Estimated by a model fitted to DFT

According to surrogate r2SCAN meta-GGA, vacancy-assisted diffusion of substitutional S on Si sites in 3C-silicon carbide (+2 charge state) has a migration barrier of 6.62 eV.